Surrogate-model predictions

ML-estimated HSE06 predicts that the Nb_Al-Ca_Al complex in 2H-AlN has an E_bind (positive = bound) for Ca_Al^{1-} + Nb_Al^{2+} -> (Ca_Al–Nb_Al)^{1+} of 1.25 eV.
surrogate HSE06 predicts that Ta on Hf's site next to W on Hf's site in HfO2 (Pca21) has an E_bind (positive = bound) for Ta_Hf^{0} + W_Hf^{3-} -> (Ta_Hf–W_Hf)^{3-} of 0.6 eV.